Estimates, from a fitted model

For each compound: ML-estimated fundamental band gap [eV]; ML-estimated low-frequency dielectric constant; ML-estimated Debye temperature [K]; ML-estimated bulk modulus [gigapascals]; ML-estimated high-frequency dielectric constant
MnSr0.1C0.9O3: 5.06, 9.1, 503, 109, 3.1
Ba1.4Sr0.6LiAlS4: 3.83, 11.7, 288, 47.3, 4.6
calcium magnesium aluminum nitride (CaMg2Al2N4): 3.92, 14.7, 698, 133, 4.5
Sr2TiAlSi2O9F: 4.01, 12.4, 543, 108, 3.1
Y3SiAgS7: 2.68, 13.9, 314, 72, 6.1
SnO0.25S0.75: 1.16, 25.6, 224, 33.0, 11
Hg3(SbSe4)2: 1.46, 30.5, 143, 25.9, 10
Ti(CdSe2)2 [I-4]: 1.55, 12.1, 174, 31.0, 6.9
PRhS: 1.38, 18.4, 504, 175, 15
GaTeRu: 0.73, 20.1, 267, 83, 14
CeSe1.2O0.8: 1.39, 19.1, 266, 85, 8
terbium gadolinium niobium oxide (Tb0.3Gd0.7NbO4): 4.72, 18.8, 412, 160, 4.6
mercury selenide (HgSe2): 1.24, 27.3, 160, 46.7, 12
Si0.91B0.09: 0.92, 13.6, 604, 103, 13
Na0.98Fe0.02Si2N3 [Cmc21, no. 36]: 4.87, 8.9, 895, 190, 3.8
RbAgGeSe3: 1.85, 9.4, 157, 20.3, 5.5
Mg0.1Ca0.9MnSe2O6: 4.06, 8.6, 339, 49.6, 3.3
SmH3 [P-3c1]: 2.47, 18.7, 397, 78, 7.4
rubidium gallium sulfide (RbGaS3): 2.81, 7.8, 204, 20.5, 4.0
Gd2OBr4: 4.69, 10.4, 173, 33.0, 4.0
CsMg4Al5Te12: 2.57, 9.4, 172, 23.3, 5.8
Co2F5K2NZn: 3.32, 8.0, 373, 70, 2.6
Pb2Ta2O7: 3.24, 121, 319, 122, 5.7
CsSnCl1.49Br1.51: 2.24, 27.0, 149, 19.6, 4.5